{"compound": "F14Na3Zr2", "space_group": "P-1", "method": "ML-r²SCAN", "F_vib(1000 K) [meV atom⁻¹]": -325}
{"compound": "Ti21Cr8Ge21BW14", "space_group": "P-3m1", "method": "ML-r²SCAN", "spectral reflectance R(λ) at 450 nm [%]": 50.0}
{"compound": "Cl4CuRe", "space_group": "P6_3mc", "method": "ML-r2SCAN+rVV10", "glass limit of κ_lat [W m⁻¹ K⁻¹]": 0.421}
{"compound": "Bi2PdS4", "space_group": "Cmce", "method": "ML-r2SCAN with spin–orbit coupling", "spin-splitting strength α in the conduction band [eV Å]": 0.0000}
{"compound": "BiCl6Sc", "space_group": "C2", "method": "ML-r2SCAN+rVV10", "atomization energy per atom with SOC [eV/atom]": 3.51}
{"compound": "HfIr4Si4Zr2", "space_group": "Immm", "method": "ML-r²SCAN", "small-sphere absorption in water over the 400–700 nm range [μm²/μm³]": 10.8}
{"compound": "BaNiZnSn2", "space_group": "I-4m2", "method": "ML-r²SCAN", "unscreened plasma energy of the conduction electrons [eV]": 4.34}
{"compound": "CeCs2F6", "space_group": "P-3m1", "method": "ML-r²SCAN", "energy offset of the next same-spin conduction band [eV]": 0.01}